Learned estimates of DFT results for possibly hypothetical materials (not first-principles results).

With ML-RPBE, we obtain for TiNb5N4(001) surface (space group Pmm2, No. 25) a RPBE adsorption energy of H of -0.43 eV.
With an ML model of the study of adsorption in HSE06 (starting from r²SCAN's structures), we obtain for NiTiPd2(111) surface (space group P4/mmm, No. 123) a HSE06 adsorption energy of H of -0.82 eV.
With ML-RPBE, we obtain for BaSrMgWO6(110) surface (space group F-43m, No. 216) a RPBE adsorption energy of N of 1.81 eV.
Calculations on Sc6V3Ni3N2(010) surface (space group Imm2, No. 44) with ML-RPBE yield a ΔE_CH3* (RPBE) of -0.08 eV.
Calculations on the (11-2) surface of Ti3Ir7 (space group C2/m) with ML-DFT (r2SCAN) yield a r²SCAN ΔE_ads(H) of -0.91 eV.
Calculations on NaCu2Si2(001) surface (space group P4/nmm, No. 129) with ML-RPBE yield a RPBE adsorption energy of H of -0.04 eV.
With ML-RPBE, we obtain for ZnAl6Sn(201) surface (space group P4/mmm, No. 123) a ΔE_CO* (RPBE) of -0.40 eV.
Calculations on Ta4N3(011) surface (space group Imm2, No. 44) with ML-DFT (r2SCAN) yield a r²SCAN ΔE_ads(H) of -1.29 eV.
With ML-RPBE, we obtain for Mg2VS3(10-12) surface (space group P-3m1, No. 164) a RPBE adsorption energy of H of 0.90 eV.
Calculations on the (010) surface of Ti5Pt4Sn (space group Cmmm) with ML-RPBE yield a ΔE_OH* (RPBE) of -0.95 eV.
With ML-RPBE, we obtain for Ho3PbN(211) surface (space group Pm-3m, No. 221) a RPBE adsorption energy of O of -3.14 eV.
Calculations on Sc15WN16(110) surface (space group Im-3m, No. 229) with an ML model of the study of adsorption in HSE06 (starting from r²SCAN+rVV10's structures) yield a HSE06 adsorption energy of H of -1.03 eV.
With an ML model of the study of adsorption in HSE06 (starting from r²SCAN's structures), we obtain for Pb2WO5(110) surface (space group C2/m, No. 12) a H2O adsorption energy (HSE06) of -0.49 eV.
Calculations on Yb4Bi3(310) surface (space group I-43d, No. 220) with ML-DFT (r2SCAN) yield a r²SCAN adsorption energy of OH of -2.39 eV.
With an ML model of the study of adsorption in HSE06+D4 (starting from r²SCAN's structures), we obtain for the (110) surface of ScPd14Au (space group P4/mmm) an energy of adsorption of fluorine from D4-corrected HSE06 of -0.43 eV.
Calculations on Sm2Ga2Se(0001) surface (space group R-3m, No. 166) with ML-DFT (r2SCAN) yield a r²SCAN ΔE_ads(Cl) of -3.05 eV.
Calculations on Li3Ag3Sn3Pd4(111) surface (space group Amm2, No. 38) with ML-BEEF-vdW, on RPBE's structures yield an OH adsorption energy (BEEF-vdW) of -0.81 eV.
With an ML model of the study of adsorption in HSE06 (starting from r²SCAN+rVV10's structures), we obtain for Al2Zr5N7(111) surface (space group Fd-3m, No. 227) a HSE06 adsorption energy of O of -2.26 eV.
Calculations on InTe(0001) surface (space group P-3m1, No. 164) with ML-RPBE yield a RPBE adsorption energy of N of 2.66 eV.
Calculations on CuRhB(131) surface (space group Fmmm, No. 69) with an ML model of the study of adsorption in HSE06+D4 (starting from r²SCAN's structures) yield an energy of adsorption of oxygen from D4-corrected HSE06 of -0.69 eV.
With ML-DFT (r2SCAN), we obtain for the (110) surface of InZr3N4 (space group Pm-3m) a r²SCAN ΔE_ads(H) of -0.56 eV.
Calculations on the (20-1) surface of Pd3CuS (space group P21) with an ML model of the study of adsorption in HSE06+D4 (starting from r²SCAN's structures) yield an adsorption energy E_ads of CO calculated using HSE06 with the D4 dispersion correction of -1.82 eV.
With ML-RPBE, we obtain for BaHfTi2Fe4Sb4(115) surface (space group P4mm, No. 99) a RPBE adsorption energy of H of -0.75 eV.
With ML-DFT (r2SCAN), we obtain for VZr2Co9(0001) surface (space group R-3m, No. 166) a r²SCAN ΔE_ads(F) of -1.90 eV.